Q: What does ML-hybrid DFT (HSE06) give for La2SnSe (I41/amd)?
A: The estimated electronic band gap is 0.00 eV.

Task: estimate the ML-hybrid DFT (HSE06) result for Pd6SiTe (P4/mmm).
Answer: estimated electronic band gap 0.00 eV

Task: estimate the ML-hybrid DFT (HSE06) result for FeAuP6 (P2/c).
Answer: estimated electronic band gap 0.00 eV

Q: What does ML-hybrid DFT (HSE06) give for Ba2NdCu3O6 (P4/mmm) (remark: 4f levels left out)?
A: The estimated electronic band gap is 2.27 eV.